ML estimates (not simulated directly):

With ML-r²SCAN+rVV10 with HSE06 band edges, we obtain for antisite Te on the Zn sublattice (TeZn) in BeZn₃Te₄ (I4̄2m) (remark: further charges may be stable) a transition level above valence band (+1/0) of 0.47 eV.